Estimates from a network trained on simulations for real and hypothetical materials

We ran ML-r2SCAN on Ge solute in Co at 600 K and found that its segregation free energy at grain boundaries (ΔF_seg) is -0.32 eV.
We ran an ML model of a dielectric-dependent hybrid with spin–orbit coupling on the junction between SrZr0.25Hf0.75O3 and LaGaO3, coherently strained to (001)-oriented BiAl0.25Sc0.75O3 (remark: this method failed a lab check) and found that its barrier height for electrons going from the first layer to the second layer is -0.25 eV.
We ran an ML model of a learned potential on aluminum silicon strontium oxide glass (Al0.45Si0.35Sr0.2O1.575) and found that its dens. is 2.98 g/cm³.
When interstitial Mg diffusion in NaCl-type magnesium telluride (ion charge: 2, path: the easiest) is calculated with ML-r2SCAN+rVV10 on a learned potential's paths, the diffusion barrier is 0.43 eV.